Surrogate-model predictions

compound  theory  separation work [J/m^2]
R-3m Ti8C5(0001) on Pm-3m Ti3AlN(111)  surrogate r²SCAN+rVV10  5.9